# Properties predicted by machine learning for real and hypothetical materials (not calculations)

Ca2Co2Zn3 in No. 82 by ML-r2SCAN meta-GGA -> states at Fermi level 0.409 per eV per atom
RbRu2TiO5 in No. 65 by ML-r2SCAN meta-GGA -> states at Fermi level 0.266 per eV per atom
Zr7P4 in No. 12 by ML-r2SCAN meta-GGA -> states at Fermi level 0.550 per eV per atom
Fe3Cu2Sn2 in No. 166 by ML-r2SCAN meta-GGA -> states at Fermi level 0.458 per eV per atom